ML estimates for known or invented materials (not calculations)

LaIr2 on top of SiGe(110) was studied in ML-r²SCAN with HSE06 band edges (remark: this method failed a lab check), where its electron barrier equals 0.70 eV.
RuO2 on top of c-BN(001) was studied in ML-r²SCAN with HSE06 band edges (remark: this method failed a lab check), where its electron barrier equals 4.35 eV.
Within ML-r²SCAN with HSE06 band edges, Ir2Si on AlN(000-1) (remark: this method failed a lab check) is found to have an electron barrier of 2.15 eV.
Au3Cu on top of CdZnTe2(001) was studied in ML-r²SCAN with HSE06 band edges (remark: this method failed a lab check), where its electron barrier equals 0.71 eV.
TiIr3 on top of Si(100), with Ge segregated at the interface was studied in ML-r²SCAN with HSE06 band edges (remark: this method failed a lab check), where its electron barrier equals 0.57 eV.
Within ML-r²SCAN with HSE06 band edges, PtSn2 on 6H-SiC(000-1) (remark: this method failed a lab check) is found to have an electron barrier of 1.13 eV.
Within ML-r²SCAN with HSE06 band edges, ZrTe3 on top of c-BN(001) (remark: this method failed a lab check) is found to have an electron barrier of 3.28 eV.
ZrPd3 on top of β-Ga2O3(001) was studied in ML-r²SCAN with HSE06 band edges (remark: this method failed a lab check), where its electron barrier equals 0.27 eV.
Within ML-r²SCAN with HSE06 band edges, MoIr on top of GaSb(110) (remark: this method failed a lab check) is found to have an electron barrier of 0.29 eV.
Within ML-r²SCAN with HSE06 band edges, NbPt2 on top of GaN(0001) (remark: this method failed a lab check) is found to have an electron barrier of 1.03 eV.
LuB2 on Cd2SeTe(110) was studied in ML-r²SCAN with HSE06 band edges (remark: this method failed a lab check), where its electron barrier equals -0.14 eV.
Ni2P on top of H-terminated diamond(110) was studied in ML-r²SCAN with HSE06 band edges (remark: this method failed a lab check), where its electron barrier equals 4.91 eV.
ZrB2 on F-terminated diamond(110) was studied in ML-r²SCAN with HSE06 band edges (remark: this method failed a lab check), where its electron barrier equals 1.17 eV.
Within ML-r²SCAN with HSE06 band edges, CaAg on Si(110), with segregated As (remark: this method failed a lab check) is found to have an electron barrier of 0.46 eV.
AuCu3 on top of AlSb(001) was studied in ML-r²SCAN with HSE06 band edges (remark: this method failed a lab check), where its electron barrier equals 0.97 eV.
Zr3Ga2 on top of AlGaN2(000-1) was studied in ML-r²SCAN with HSE06 band edges (remark: this method failed a lab check), where its electron barrier equals 1.88 eV.
K on top of β-Ga2O3(-201) was studied in ML-r²SCAN with HSE06 band edges (remark: this method failed a lab check), where its electron barrier equals -0.14 eV.
YNi3 on top of Si(100), with Ag segregated at the interface was studied in ML-r²SCAN with HSE06 band edges (remark: this method failed a lab check), where its electron barrier equals 0.33 eV.
YCu5 on top of ZnO(000-1) was studied in ML-r²SCAN with HSE06 band edges (remark: this method failed a lab check), where its electron barrier equals 0.13 eV.
Within ML-r²SCAN with HSE06 band edges, TaNi3 on top of GaAs(100) (remark: this method failed a lab check) is found to have an electron barrier of 0.67 eV.
PtSn on top of N-terminated diamond(110) was studied in ML-r²SCAN with HSE06 band edges (remark: this method failed a lab check), where its electron barrier equals 2.20 eV.
Within ML-r²SCAN with HSE06 band edges, ScSn2 on top of InGaP2(110) (remark: this method failed a lab check) is found to have an electron barrier of 0.67 eV.
YAu on top of Ga2AsSb(001) was studied in ML-r²SCAN with HSE06 band edges (remark: this method failed a lab check), where its electron barrier equals -0.19 eV.
Within ML-r²SCAN with HSE06 band edges, Ti3Ga on AlAs(110) (remark: this method failed a lab check) is found to have an electron barrier of 0.60 eV.